Learned estimates of DFT results:

| Formula | Space group | Theory | Average electron effective mass [m₀] |
|---|---|---|---|
| cubic ZrMgF6 | - | ML-r2SCAN+U | 11.9 |
| Sm2O5C | C2/c | ML-r²SCAN | 1.25 |
| Mg2Al2S5 | C2/c | ML-r2SCAN+rVV10 | 0.51 |
| Sn3Sc4O12 | P-1 | ML-r2SCAN+rVV10 | 0.54 |
| GaSrH5 | Pnma | ML-r²SCAN | 0.76 |
| BiLaBaO4 | Imma | ML-r²SCAN | 0.78 |
| Mo2Tl2Na3F12 | Cmcm | ML-r2SCAN+U | 0.96 |
| NbTa2Zr3LaN10 | I-4m2 | ML-r²SCAN | 0.36 |
| SnSe | P6_3mc | ML-HSE06+SOC | 0.28 |
| RbGaN4H8 | P2_1 | ML-r2SCAN+rVV10 | 0.44 |
| Ga3NaK2H10 | P-6m2 | ML-r²SCAN | 0.75 |
| Ag2Sr6RbPO16 | C222 | ML-r²SCAN | 2.76 |